- Si<sub>0.76</sub>Al<sub>0.18</sub>Zr<sub>0.06</sub>O<sub>1.91</sub> glass: ML-r2SCAN+rVV10 (remark: a learned potential made the glass) ΔE<sub>f</sub> -3.0 eV/atom